Neural-network predictions.

With ML-r2SCAN, we obtain for a (110)-oriented surface of Be1 Li5 O8 Si1 V1 [P-42m, No. 111] an ionization potential of 5.75 eV.